A fitted model's guesses for possibly hypothetical materials

We ran an ML model of the study of a defect (r²SCAN, against HSE06's band edges) on a palladium dopant on an aluminum site in AlZn₂O₂N (space group No. 36) (remark: further charges may be stable) and found that its defect formation energy at mid-gap under the most favorable growth conditions is 5.6 eV.

When non-crystalline Sb–Se–S (57 at.% Sb, 24 at.% Se and 19 at.% S) is calculated with ML-r2SCAN meta-GGA (remark: a learned potential made the glass), the DC dielectric constant is 33.